Estimates for ideal, clean interfaces

Task: estimate the ML-r2SCAN+rVV10 result for Fm-3m LaTe(100) on P63/mmc Co(10-10).
Answer: work of separation W_sep 2.2 J m⁻²

Task: estimate the ML-r2SCAN+rVV10 result for nickel diantimonide (101) on a cubic cadmium selenide (110) substrate (remark: this method failed a lab check: work of separation).
Answer: work of separation W_sep 0.7 J m⁻²